{"formula": "tetragonal GeO2 (101) on fcc Au (111)", "xc": "ML-r2SCAN+rVV10", "remark": "this method failed a lab check", "work of separation [J/m^2]": 0.88}
{"formula": "rhombohedral Ni3S2 (10-11) on antifluorite K2Te (111)", "xc": "ML-r2SCAN+rVV10", "remark": "this method failed a lab check", "work of separation [J/m^2]": 0.50}
{"formula": "Sr3Sc2O5S", "sg": "No. 123", "xc": "ML-HSE06", "ε∞": 3.94}
{"formula": "La7Sc3Ag3Sb2P6", "sg": "No. 164", "xc": "ML-r2SCAN+rVV10", "formation energy [eV atom⁻¹]": -1.34}
{"formula": "magnesium niobium vanadium oxide (Mg2NbVO6)", "sg": "No. 146", "xc": "ML-r2SCAN+U and HSE06", "low-frequency dielectric constant": 21.0}
{"formula": "Y2Rh3AuHg2 intermetallic", "sg": "No. 115", "case": "(001) facet", "xc": "ML-r2SCAN+rVV10", "specific surface energy [J/m^2]": 1.57}
{"formula": "sodium lithium uranium chloride (NaLiUCl6)", "sg": "No. 163", "xc": "ML-r2SCAN+U", "effective mass of electrons [mₑ]": 33}
{"formula": "yttrium silver germanide (Y3Ag2Ge4)", "sg": "No. 12", "xc": "ML-r2SCAN", "formation energy [eV atom⁻¹]": -0.66}